Throughout this document, values are a machine-learned model's estimates of what the named functional would produce, not calculations or measurements. Some random noise has been added.

At the ML-r2SCAN level, the interface segregation energy (lowest-energy interface site minus semiconductor bulk site) for one N atom in an interstitial position in the interfacial region of Li/Ge(110) (remark: an idealized interface) is about -2.8 eV.
ML-HSE06 | Li on C's site next to interstitial Ti in C (Fd-3m) | pairing energy (positive if bound) for neutral defects | 10.6 eV
In the case of a film of CoAl(110) on Ta-terminated TaN(101̄1) (tungsten carbide structure) with an amount of Mg equivalent to 0.19 ML at the interface (remark: this method has passed no lab check, and failed one on pairs that react), the relaxed film-substrate work of separation from ML-r²SCAN+rVV10 is about 3.1 J m-2.
Turning to a film of Ni(111) on ZrO₂(001) (tetragonal zirconia structure) with 1/2 ML of Cr at the interface (remark: this method failed a lab check: a work of adhesion's change between two substrates), the ML-r²SCAN+rVV10 relaxed adhesion energy (work per area to split the interface, minimized over which surface keeps the impurity) amounts to 2.34 J m-2.
